# A fitted model's guesses (not calculations)

SrFeSe3 [Pm-3m], (210) face by ML-r2SCAN → surface energy 0.30 J/m²
AgC6O2N2H5S [P21/c], (10-2) surface by ML-r2SCAN → surface energy 0.12 J/m²
monoclinic HAsO<sub>3</sub> (metaarsenic acid) [P2<sub>1</sub>/c], (11-2) slab by ML-r2SCAN → surface energy 0.26 J/m²
hexagonal YN (yttrium nitride) [P6<sub>3</sub>/mmc], (11-24) slab by ML-r2SCAN → surface energy 1.46 J/m²
(100) orthorhombic SrCaPtZn surface [Amm2] by ML-r2SCAN → surface energy 0.66 J/m²
rhombohedral PbSe<sub>2</sub> (lead diselenide) [R-3m], (01-12) slab by ML-r2SCAN+rVV10 → surface energy 0.28 J/m²
(101) tetragonal Zr<sub>4</sub>Au<sub>3</sub> surface [I4/mmm] by ML-r2SCAN → surface energy 1.81 J/m²
Sr2MgHg3GeS8 [P21/c], (100) surface by ML-r2SCAN → surface energy 0.35 J/m²
(116) tetragonal PtCu<sub>9</sub>Si<sub>2</sub> surface [I4<sub>1</sub>/amd] by ML-r2SCAN → surface energy 1.52 J/m²
CoRh2S4 [Fd-3m], (110) surface by ML-r2SCAN+rVV10 → surface energy 1.41 J/m²
(100) orthorhombic Zr<sub>2</sub>Zn<sub>3</sub>Ga surface [Fmmm] by ML-r2SCAN → surface energy 1.83 J/m²
VNb7 [Im-3m], (411) surface by ML-r2SCAN → surface energy 2.45 J/m²